Surrogate-model predictions

ML-predicted HSE06 hybrid DFT run on IGZO in P2/m, (Ti_Zn–V_Ga) defect complex, an ordered alloy finished: binding energy for neutral pair from neutral constituents (energy released on pairing) = 4.57 eV
estimated r2SCAN meta-GGA run on HfO2 in P21/c, N migration by the interstitial mechanism, monoclinic, charge -1 finished: migration barrier = 1.97 eV
ML-HSE06 hybrid DFT run on silicon, interstitial silicon adjacent to a vanadium interstitial defect (remark: shallow levels aren't counted) finished: donor level (+1/0) above E_v = 0.78 eV
estimated HSE06 hybrid DFT run on gallium(III) nitride, (Na_Ga–Na_i) defect complex finished: binding energy for Na_Ga (q = 0) + Na_i (q = +1) ⇌ (Na_Ga–Na_i) (q = +1) (energy released on pairing) = 0.6 eV
surrogate HSE06 hybrid DFT run on 4H-SiC in P63mc, Ga on C's site next to interstitial Cu finished: binding energy for neutral pair from neutral constituents (energy released on pairing) = 2.56 eV
ML-estimated HSE06 hybrid DFT run on diamond (carbon), (W_C–Mn_i) defect complex (remark: shallow levels aren't counted) finished: acceptor level (0/-1) below E_c = 0.79 eV
estimated HSE06 hybrid DFT run on low quartz (silicon dioxide), (V_Si–F_i) defect complex (remark: shallow levels aren't counted) finished: transition level (-1/-3) above E_v = 5.03 eV
surrogate r2SCAN meta-GGA run on zirconium oxide in P21/c, Au_i diffusion, monoclinic, q = +1 finished: migration barrier = 2.33 eV
estimated HSE06 hybrid DFT run on α-aluminium oxide in R-3c, (Sn_Al–C_i) defect complex finished: binding energy for Sn_Al (q = +1) + C_i (q = 0) ⇌ (Sn_Al–C_i) (q = +1) (energy released on pairing) = 0.5 eV
ML-HSE06 hybrid DFT run on 2H-molybdenum(IV) sulfide, (C_S–Ca_Mo) defect complex finished: binding energy for E_F at midgap (energy released on pairing) = 0.67 eV
estimated HSE06 hybrid DFT run on bixbyite indium sesquioxide in Ia-3, (Al_In–Mo_In) defect complex finished: binding energy for neutral pair from neutral constituents (energy released on pairing) = 0.01 eV
surrogate HSE06 hybrid DFT run on germanium, (As_Ge–Cr_i) defect complex finished: binding energy for As_Ge (q = +1) + Cr_i (q = 0) ⇌ (As_Ge–Cr_i) (q = +1) (energy released on pairing) = 0.24 eV
estimated HSE06 hybrid DFT run on zinc(II) oxide, (Ag_Zn–As_Zn) defect complex finished: binding energy for neutral pair from neutral constituents (energy released on pairing) = 2.12 eV
ML-predicted HSE06 hybrid DFT run on lanthanum aluminum oxide in R-3c, Hf_i diffusion, rhombohedral, q = +2 finished: migration barrier = 1.82 eV
estimated HSE06 hybrid DFT run on rutile germanium oxide in P42/mnm, (Sb_Ge–Sc_Ge) defect complex finished: binding energy for E_F at the CBM (energy released on pairing) = 0.48 eV
estimated r2SCAN meta-GGA run on gallia in C2/m, migration of the Li_Ga–V_Ga pair, β-phase, q = -5 finished: migration barrier = 1.58 eV
ML-estimated HSE06 hybrid DFT run on gallium(III) arsenide, (Ag_Ga–Te_As) defect complex finished: binding energy for Ag_Ga (q = -1) + Te_As (q = +1) ⇌ (Ag_Ga–Te_As) (q = 0) (energy released on pairing) = 0.58 eV
estimated HSE06 hybrid DFT run on aluminum nitride, (La_Al–Si_Al) defect complex (remark: shallow levels aren't counted) finished: acceptor ionization energy (0/-1) = 5.34 eV
ML-estimated HSE06 hybrid DFT run on h-boron nitride, (Zr_B–N_i) defect complex (remark: shallow levels aren't counted) finished: acceptor ionization energy (0/-1) = 3.45 eV
ML-predicted HSE06 hybrid DFT run on sinoite (disilicon dinitride oxide), (N_O–V_Si) defect complex finished: binding energy for N_O (q = -1) + V_Si (q = -2) ⇌ (N_O–V_Si) (q = -3) (energy released on pairing) = 0.09 eV
ML-HSE06 hybrid DFT run on zinc-blende SiGe, (F_Ge–H_i) defect complex, an ordered alloy (remark: shallow levels aren't counted) finished: acceptor ionization energy (0/-1) = 1.05 eV
ML-predicted HSE06 hybrid DFT run on HfZrO4 in Pc, Fe on Hf's site next to P on O's site, an ordered alloy finished: binding energy for Fe_Hf (q = -3) + P_O (q = -1) ⇌ (Fe_Hf–P_O) (q = -4) (energy released on pairing) = 0.1 eV
surrogate HSE06 hybrid DFT run on 2H-tungsten diselenide in P63/mmc, (Nb_W–Sc_W) defect complex (remark: shallow levels aren't counted) finished: double acceptor level (-1/-2) above E_v = 0.78 eV